# Predictions of a model fitted to DFT for known or invented materials

C7H6YFO2 (space group P-1)
functional: ML-HSE
estimated band gap: 4.55 eV